Machine-learning estimates, not calculations

According to ML-HSE06, the Re_Al–Ga_O center in alpha-Al2O3 in #167 (remark: shallow levels aren't counted) has a transition level above valence band (+5/+3) of 1.85 eV.

According to ML-predicted HSE06, the Li_Si–Br_N center in beta-Si3N4 (remark: shallow levels aren't counted) has a transition level above valence band (0/-1) of 2.13 eV.

At the estimated HSE06 level, the Ge_Sn–Ca_Sn center in cassiterite (SnO2) (remark: shallow levels aren't counted) shows a transition level above valence band (0/-1) of 0.97 eV.

According to ML-estimated HSE06, the S_C–Be_Si center in 3C-SiC (remark: shallow levels aren't counted) has a transition level above valence band (+1/0) of 0.15 eV.

At the ML-predicted HSE06 level, a vacancy of Si next to interstitial Na in diamond cubic Si in Fd-3m (remark: shallow levels aren't counted) shows a transition level above valence band (-1/-2) of 1 eV.

According to estimated HSE06, the Mg_Hf–Li_Hf center in ferroelectric orthorhombic HfO2 (remark: shallow levels aren't counted) has a transition level above valence band (-1/-2) of 1.66 eV.

According to ML-estimated HSE06, the Ni_i–Cl_N center in c-BN (remark: shallow levels aren't counted) has a transition level above valence band (+1/0) of 4.05 eV.

According to surrogate HSE06, C on Ge's site next to Mn on Ge's site in rutile GeO2 in P42/mnm (remark: shallow levels aren't counted) has a transition level above valence band (+2/+1) of 0.53 eV.

According to estimated HSE06, a complex of interstitial vanadium and a Zn atom occupying a La lattice site in rhombohedral LaAlO3 (remark: shallow levels aren't counted) has a transition level above valence band (0/-1) of 4.31 eV.

At the ML-HSE06 level, B on Be's site next to Fe on Be's site in wurtzite BeO in P63mc (remark: shallow levels aren't counted) shows a transition level above valence band (0/-1) of 7.05 eV.

At the ML-estimated HSE06 level, the Mn_La–Mn_La center in hexagonal La2O3 in #164 (remark: shallow levels aren't counted) shows a transition level above valence band (-2/-3) of 4.08 eV.